Estimates, from a fitted model

Note that the room-temperature ML-estimated Debye temperature of Bi0.62PdPb1.38 (I4/mcm) is 170 kelvins.
Note that the room-temperature ML-estimated Debye temperature of NdCrC2 (Amm2) is 419 kelvins.
Note that the room-temperature ML-estimated Debye temperature of HfZrScTiV is 278 kelvins.
Note that the room-temperature ML-estimated Debye temperature of P0.5Sb0.5CN6H3 is 293 kelvins.